| Compound | Theory | Remark | Ec − EF at the interface [eV] |
|---|---|---|---|
| monolayer WSSe (Se side down) on AuIn2(111) | ML-r2SCAN+rVV10 with HSE06 band edges | this method failed a lab check | 0.87 |
| monolayer BiOCl on Rh(111) | ML-r2SCAN+rVV10 with HSE06 band edges | this method failed a lab check | -0.11 |
| ML TiS3 on a NiSi2 (111) electrode | ML-r2SCAN+rVV10 with HSE06 band edges | this method failed a lab check | 0.21 |
| ML SnSe2 on a ZrSiTe electrode | ML-r2SCAN+rVV10 with HSE06 band edges | this method failed a lab check | 0.24 |
| monolayer WSe2 on Ti(10-11) | ML-r2SCAN+rVV10 with HSE06 band edges | this method failed a lab check | 0.78 |
| ML BiOI on a NbN (100) electrode | ML-r2SCAN+rVV10 with HSE06 band edges | this method failed a lab check | -0.77 |
| monolayer SnS2 on Al(100) | ML-r2SCAN+rVV10 with HSE06 band edges | this method failed a lab check | 0.71 |
| ML MoS2 on a Re (0001) electrode | ML-r2SCAN+rVV10 with HSE06 band edges | this method failed a lab check | 0.60 |